Calculated results with some random noise added

approximate HSE06 gives a substitutional Ca impurity at the Hf site next to a substitutional N impurity at the O site in monoclinic hafnium(IV) oxide (remark: the host may rearrange around Ca_Hf–N_O(+5); Ca_Hf–N_O(+5) may not be converged; the host may rearrange around Ca_Hf–N_O(+4); Ca_Hf–N_O(+4) may not be converged) a (+4/+5) transition level above the valence band of 0.23 eV.

approximate HSE06 predicts that Mg on Si's site in alpha-quartz SiO2 [P3221] (remark: the host may rearrange around Mg_Si(+1); a lower state of Mg_Si(+1) may be missing; the host may rearrange around Mg_Si(0)) has a (0/+1) donor level above the valence band of 1.01 eV.

approximate HSE06 predicts that a substitutional C impurity at the Al site next to an Al-site vacancy in sapphire (aluminum(III) oxide) (remark: C_Al–v_Al(-5) may not be converged; the host may rearrange around C_Al–v_Al(-7); C_Al–v_Al(-7) may not be converged) has a (−7/−5) transition level above the valence band of 7.5 eV.